Estimates, from a fitted model

ML-estimated band gap energy [eV]
Tl2Co0.05Hg0.95GeSe4 is 1.35
BaNa2ClF3 is 8.21
Cs3Sc7RhBrO13 is 2.87
NiH8O4F2 is 5.22
Na2Ce2V5Se14 is 0.48
Cs4Ag3Bi9Te17 is 0.36
Tm2C2O7 is 6.39
Cu1.84Ag0.08O0.9N0.18 is 2.19
PSeRh is 1.15
Nd2O2(PdN2) is 0.86
Sr1.25Ca3.75Ta4O15 is 4.42
NaTe is 1.14
Cs2Ag5VSe2S4 is 1.16
LiEr(IO3)4 is 4.34
C7H11CdCl2N2O0.99Se0.01 is 3.79
As0.6P0.4 is 0.21
Cs2AgBiBr0.59I5.41 is 1.93
Mn0.9Mg0.1SO4 (Cmcm) is 5.92
LiPd2H7Os is 2.43
Zn0.36Cd0.64S is 2.75
Mo0.82Re0.18SSe is 1.50
SrSiAu2S4 is 2.21
Ba3P2(SeO4)4 is 5.00
La3Al3CuSe7S3 is 2.26
Ho2MoRu4O14 is 0.47
ZnCu2Sn0.37Ge0.63S4 is 1.86
KZn4Ga5Te12 is 1.64
NaSeCAs is 2.52
Pd0.1Ga0.9As is 1.08
Na2Ca0.94Sr0.06V4O12 (P4/nbm) is 2.94
As2SeS2 is 2.03
In0.0398Y0.7562Sc0.199Eu0.005AsO4 is 5.44